| compound | symmetry | theory | polaronic binding energy of a hole [meV] |
|---|---|---|---|
| monoclinic TlGa3B4O12 | P21/c, no. 14 | ML-r2SCAN+rVV10 and r2SCAN | 364 |
| monoclinic ZrO5N2 | P21/m, no. 11 | ML-r2SCAN+rVV10 and r2SCAN | 274 |
| K2SnS2 | Immm | ML-r2SCAN+rVV10 and r2SCAN | 87 |
| orthorhombic Cd2MgTe2S | Cmc21, no. 36 | ML-r2SCAN+rVV10 and r2SCAN | 32 |